Neural-network predictions for possibly hypothetical materials.

ML-r²SCAN+rVV10 shifted to the HSE06 gap predicts that K3Ba4La2TaHg3Se14 (Pc) has an estimated blueshift of the absorption onset from the bandgap of 0.168 eV.
ML-r²SCAN shifted to the HSE06 gap gives TlZn4As3O12 (P1) an optical anisotropy Δn in the long-wavelength limit of 0.0270.
ML-r²SCAN, against HSE06's band edges predicts that Zn replacing Mg in Mg2SeS (Pmmn) has an ionisation energy of the defect's deepest level with respect to the closer band edge of 0.484 eV.
ML-r²SCAN shifted to the HSE06 gap + spin-orbit coupling gives KPb (Pm) a direct optical absorption onset E_onset at 1 μm⁻¹ of 0.60 eV.
ML-DFT-HSE06 gives the (110) surface of Na4Ga3Ti3O12Br (P-43n) (from the bulk band edges) an electron affinity of 2.30 eV.
ML-DFT-r2SCAN gives HfZr6ScIn2C2 (P-3m1) an ε′(633 nm) of 4.9.
ML-r²SCAN+U predicts that LiCr2AlO6 (P-1) has a min(E_non-FM) − E_FM of 1 meV per magnetic atom.
ML-DFT-r2SCAN gives ZrMg (P4/nmm) an energy of cohesion of 3.73 eV atom⁻¹.